# Properties predicted by machine learning for real and hypothetical materials (not simulated directly)

When intermetallic Y8Al8Ag3Ir2 (I4mm) is calculated with ML-r2SCAN, the θ_Debye is 322 K.
We ran ML-r2SCAN on Li2RhH3 (Immm) and found that its θ_Debye is 566 K.
We ran ML-r2SCAN on Ti5C (Cmmm) and found that its θ_Debye is 519 K.
When chromium cobalt nitride (CrCoN2) (Pmn2_1) is calculated with ML-r2SCAN, the θ_Debye is 535 K.
We ran ML-r2SCAN on zirconium silver oxide (Zr3AgO) (Cmcm) and found that its θ_Debye is 368 K.
When lanthanum cobalt boride (La3Co7B2) (C2/m) is calculated with ML-r2SCAN, the θ_Debye is 324 K.
We ran ML-r2SCAN on intermetallic SrPd2InCo (P4/nmm) and found that its θ_Debye is 223 K.
When intermetallic Mg4ZnIn4 (I4/mmm) is calculated with ML-r2SCAN, the θ_Debye is 156 K.
When indium sulfide (InS) (Pbca) is calculated with ML-r2SCAN, the θ_Debye is 212 K.
We ran ML-r2SCAN on K2O3Te (P-3m1) and found that its θ_Debye is 246 K.
When intermetallic NiRuSn2 (P-3m1) is calculated with ML-r2SCAN, the θ_Debye is 320 K.
We ran ML-r2SCAN on BaPt2InSn (P4/nmm) and found that its θ_Debye is 147 K.